Machine-learning estimates for possibly hypothetical materials (not simulated directly).

- melt-quenched amorphous Si0.57Zr0.43O0.396N1.07: ML-r²SCAN+rVV10 (remark: a learned potential made the glass) E 167 GPa
- melt-quenched amorphous Sb28In32S40: ML-r²SCAN+rVV10 (remark: a learned potential made the glass) E 37.0 GPa
- melt-quenched amorphous Ge28Sb21Te51: ML-r²SCAN+rVV10 (remark: a learned potential made the glass) E 25.2 GPa
- melt-quenched amorphous Sn0.77Hf0.15Sr0.08O0.901N0.68: ML-r²SCAN+rVV10 (remark: a learned potential made the glass) E 114 GPa
- melt-quenched amorphous Si0.8La0.15Zr0.05O1.522N0.269: ML-r²SCAN+rVV10 (remark: a learned potential made the glass) E 86 GPa
- melt-quenched amorphous 56.2Al2O3–43.8HfO2 (mol%): ML-r²SCAN+rVV10 (remark: a learned potential made the glass) E 157 GPa
- melt-quenched amorphous Si65N18H17 (ρ = 2.447 g/cm³): ML-r²SCAN+rVV10 (remark: a learned potential made the glass) E 124 GPa
- amorphous Zr42Si36Al22 oxide: ML-r²SCAN+rVV10 (remark: a learned potential made the glass) E 104 GPa
- amorphous Ta77Lu19Si4 oxide: ML-r²SCAN+rVV10 (remark: a learned potential made the glass) E 92 GPa
- melt-quenched amorphous Ti75N25: ML-r2SCAN meta-GGA (remark: a learned potential made the glass; the modulus is about 15% above a fully relaxed glass's) E 160 GPa
- melt-quenched amorphous 70.1ZrO2–29.9Lu2O3 (mol%): ML-r²SCAN+rVV10 (remark: a learned potential made the glass) E 131 GPa
- melt-quenched amorphous Si0.72In0.28O1.029N0.554: ML-r²SCAN+rVV10 (remark: a learned potential made the glass) E 120 GPa
- amorphous Si73Sr20Al7 oxide: ML-r²SCAN+rVV10 (remark: a learned potential made the glass) E 64 GPa
- melt-quenched amorphous 51.5Bi2O3–48.5SiO2 (mol%): ML-r²SCAN+rVV10 (remark: a learned potential made the glass) E 52.2 GPa
- a-Hf58B26Nb16: ML-r2SCAN meta-GGA (remark: a learned potential made the glass; the modulus is about 15% above a fully relaxed glass's) E 131 GPa
- melt-quenched amorphous Al0.53Si0.4Ti0.07O1.535N0.133: ML-r²SCAN+rVV10 (remark: a learned potential made the glass) E 119 GPa